Estimates from a network trained on simulations for known or invented materials (not simulated directly):

When P2H10N2O12Se4Zn3 (space group C2/c) is calculated with ML-r²SCAN+rVV10, the hole effective mass is 9.5 m0. We ran ML-r²SCAN+U on Sr2CoSbO6 (space group I4/mmm) and found that its hole effective mass is 1.39 m0.